Machine-learning estimates, not calculations

Calculations on Fm$\bar{3}$m Pt(110)/Im$\bar{3}$ IrP$_3$(110) with ML-predicted r2SCAN+rVV10 (remark: this method failed a lab check: work of separation) yield a separation work of 4.4 J/m^2.

With ML-predicted r2SCAN+rVV10, we obtain for Fm$\bar{3}$m Mg$_2$Sn(110)/Fm$\bar{3}$m Rb$_2$S(110) a separation work of 0.6 J/m^2.